Surrogate-model predictions

Cmcm CaPtO3(011) on Fm-3m PbSe(100) by surrogate r2SCAN+rVV10 => ideal work of separation 1.3 J/m²
TiN(001) on HfGeO4(112) (scheelite structure) by surrogate r2SCAN+rVV10 (remark: this method failed a lab check: a work of adhesion's change between two substrates) => ideal work of separation 2.3 J/m²
Rh(001) in contact with Li$_{2}$CO$_{3}$(001) (zabuyelite type) by surrogate r2SCAN+rVV10 (remark: this method failed a lab check: a work of adhesion's change between two substrates) => ideal work of separation 0.7 J/m²
CaTi$_{2}$O$_{4}$(001) on a ZnGeO$_{3}$(0001) substrate by surrogate r2SCAN+rVV10 (remark: this method failed a lab check: work of separation) => ideal work of separation 2 J/m²
Nb$_{3}$Sn(111) on a Ti$_{5}$Si$_{3}$(0001) substrate by surrogate r2SCAN+rVV10 => ideal work of separation 4.2 J/m²
C2/m Pt3Si(110) on Fm-3m Al(100) by surrogate r2SCAN+rVV10 => ideal work of separation 3.9 J/m²
Ce(111) in contact with KBr(001) (rock salt type) by surrogate r2SCAN+rVV10 (remark: this method failed a lab check: a work of adhesion's change between two substrates) => ideal work of separation 0.4 J/m²
PdTe(0001) on a Zr$_{3}$O(0001) substrate by surrogate r2SCAN+rVV10 => ideal work of separation 3.5 J/m²
Rh(110) on a LaSe(100) substrate by surrogate r2SCAN+rVV10 => ideal work of separation 2.9 J/m²
SiGe(110) on a P(010) substrate by surrogate r2SCAN+rVV10 => ideal work of separation 0.6 J/m²
AuSn(0001) on a Si(100) substrate by surrogate r2SCAN+rVV10 (remark: this method failed a lab check: work of separation) => ideal work of separation 2.3 J/m²
P21/c As2S3(010) on Pbcn CaB2O4(001) by surrogate r2SCAN+rVV10 => ideal work of separation 0.3 J/m²